Estimated by a model fitted to DFT

* PdGe(101) on top of SrMg(100): ML-estimated r2SCAN+rVV10 work of separation (WoS) 2.21 J/m2
* Ru(0001) on top of SbI3(0001): ML-estimated r2SCAN+rVV10 (remark: this method failed a lab check: work of separation) work of separation (WoS) 1.31 J/m2
* I4mm BaSrTi2O6(110) [perovskite (100)] on F-43m AlAs(110): ML-estimated r2SCAN+rVV10 work of separation (WoS) 1.02 J/m2
* P4/mmm CoPt(001) on P-3m1 Ni2In3(10-10): ML-estimated r2SCAN+rVV10 work of separation (WoS) 3.47 J/m2
* LaSn3(110) on top of ZnO2H2(001): ML-estimated r2SCAN+rVV10 (remark: this method failed a lab check: work of separation) work of separation (WoS) 1.18 J/m2
* ZrNi3(10-10) on top of Cs2P3(111): ML-estimated r2SCAN+rVV10 (remark: this method failed a lab check: work of separation) work of separation (WoS) 1.51 J/m2
* Mo(100) on top of Bi2O2Se(103): ML-estimated r2SCAN+rVV10 (remark: this method failed a lab check: work of separation) work of separation (WoS) 2.75 J/m2
* Ti2N(110) on top of Tl2PtCl6(111): ML-estimated r2SCAN+rVV10 (remark: this method failed a lab check: work of separation) work of separation (WoS) 2.74 J/m2
* Pd4S(110) on top of AuSn(10-10): ML-estimated r2SCAN+rVV10 work of separation (WoS) 2.68 J/m2
* YbPd(111) on top of Li2S(111): ML-estimated r2SCAN+rVV10 (remark: this method failed a lab check: work of separation) work of separation (WoS) 0.84 J/m2
* Cu(100) on top of SrTe(100): ML-estimated r2SCAN+rVV10 (remark: this method failed a lab check: work of separation) work of separation (WoS) 1 J/m2
* R-3c GaF3(01-12) on Pnma LaAsTe(001): ML-estimated r2SCAN+rVV10 work of separation (WoS) 0.85 J/m2
* NaHoS2(0001) on top of SrIn2P2(0001): ML-estimated r2SCAN+rVV10 work of separation (WoS) 0.9 J/m2
* hexagonal NbN(10-11) on top of CuAu(101): ML-estimated r2SCAN+rVV10 work of separation (WoS) 3.09 J/m2
* P-3m1 SnSe2(0001) on I-42d MgGeP2(110): ML-estimated r2SCAN+rVV10 work of separation (WoS) 0.26 J/m2
* cubic GeTe(111) on top of Cu2ZnSiS4(010): ML-estimated r2SCAN+rVV10 work of separation (WoS) 0.4 J/m2
* Fm-3m Pt(111) on Immm Nb3B4(001): ML-estimated r2SCAN+rVV10 work of separation (WoS) 5.4 J/m2
* Pd13Te3(100) on top of TbAs(100): ML-estimated r2SCAN+rVV10 work of separation (WoS) 2.09 J/m2
* Fm-3m Ir2P(100) on I4/mcm Ta2B(001): ML-estimated r2SCAN+rVV10 work of separation (WoS) 7.14 J/m2
* Ru2Si(010) on top of LaCuO3(10-14): ML-estimated r2SCAN+rVV10 work of separation (WoS) 3.27 J/m2
* P-3m1 MgBr2(0001) on Pna21 ZnCl2(010): ML-estimated r2SCAN+rVV10 work of separation (WoS) 0.17 J/m2
* Tm(0001) on top of KLaO2(0001): ML-estimated r2SCAN+rVV10 (remark: this method failed a lab check: work of separation) work of separation (WoS) 0.37 J/m2
* P6/mmm YGa2(0001) on Fm-3m Co2MnSn(100): ML-estimated r2SCAN+rVV10 work of separation (WoS) 3.68 J/m2
* Rh(111) on γ-LiAlO2-structured LiAlO2(100): ML-estimated r2SCAN+rVV10 (remark: this method failed a lab check: a work of adhesion's change between two substrates) interfacial cleavage energy 0.77 J/m2
* I4/mmm Ba2ZnN2(101) on Fm-3m Na2S(111): ML-estimated r2SCAN+rVV10 work of separation (WoS) 0.63 J/m2
* OsP2(101) on top of cubic GeTe(100): ML-estimated r2SCAN+rVV10 work of separation (WoS) 1.69 J/m2
* Rh(111) on top of CaH2(011): ML-estimated r2SCAN+rVV10 (remark: this method failed a lab check: work of separation) work of separation (WoS) 2.4 J/m2
* Zr5Si3(0001) on top of hexagonal CdS(0001)A: ML-estimated r2SCAN+rVV10 (remark: this method failed a lab check: work of separation) work of separation (WoS) 2.4 J/m2
* Zn(0001) on top of SrY2O4(100): ML-estimated r2SCAN+rVV10 (remark: this method failed a lab check: work of separation) work of separation (WoS) 0.82 J/m2
* Pnnm NiSb2(110) on Pbca ZnAs(010): ML-estimated r2SCAN+rVV10 (remark: this method failed a lab check: work of separation) work of separation (WoS) 1.33 J/m2
* KCl(110) on top of BeF2(10-11): ML-estimated r2SCAN+rVV10 work of separation (WoS) 0.77 J/m2
* Ru(0001) on top of PtS(110): ML-estimated r2SCAN+rVV10 (remark: this method failed a lab check: work of separation) work of separation (WoS) 2.37 J/m2